Estimated by a model fitted to DFT

1. film of Cu (110) on V₃Si (100): estimated r2SCAN+rVV10 work of separation (WoS) 3.77 J m-2
2. film of Ni (100) on NiAl (110): estimated r2SCAN+rVV10 work of separation (WoS) 4.68 J m-2
3. film of cubic Pr₂O₃ (100) on BiInO₃ (110): estimated r2SCAN+rVV10 work of separation (WoS) 1.98 J m-2
4. film of Ba₂ZrO₄ (001) on Sr₄P₂O (001): estimated r2SCAN+rVV10 work of separation (WoS) 0.8 J m-2
5. film of FePt (101) on NiSb₂ (101): estimated r2SCAN+rVV10 work of separation (WoS) 2.06 J m-2
6. Fm-3m ZrB12(100) on I4/mmm Pa(110): estimated r2SCAN+rVV10 work of separation (WoS) 4.4 J m-2
7. film of HfTe₅ (010) on PdSi (101): estimated r2SCAN+rVV10 work of separation (WoS) 0.75 J m-2
8. film of TaAs (103) on Ta₂C (0001): estimated r2SCAN+rVV10 work of separation (WoS) 3.83 J m-2